Output of a DFT surrogate for real and hypothetical materials (not calculations).

According to ML-DFT (r2SCAN), BaUTeO5F2 in P21/c has a phonon free energy F_ph(200 K) of 36.3 meV atom⁻¹.
At the ML-DFT (r2SCAN) level, YMgTiS4 in Imma, no. 74 shows a phonon free energy F_ph(200 K) of 23.8 meV atom⁻¹.
According to ML-DFT (r2SCAN), HfTiAl in P4/nmm, no. 129 has a phonon free energy F_ph(200 K) of 17.7 meV atom⁻¹.
At the ML-DFT (r2SCAN) level, Sr3TaV2Ag6S12 in P31m, no. 157 shows a phonon free energy F_ph(200 K) of 1.8 meV atom⁻¹.
According to ML-DFT (r2SCAN), CaY2RhNi6 in P21/c, no. 14 has a phonon free energy F_ph(200 K) of 7.9 meV atom⁻¹.
According to ML-DFT (r2SCAN), SnGe2O4 in P42/mbc, no. 135 has a phonon free energy F_ph(200 K) of 46.4 meV atom⁻¹.
At the ML-r²SCAN+rVV10 level, LuInBi2As4 in R3 shows a phonon free energy F_ph(200 K) of -15.7 meV atom⁻¹.
At the ML-DFT (r2SCAN) level, Bi(SO4)F in C2/m shows a phonon free energy F_ph(200 K) of 62.0 meV atom⁻¹.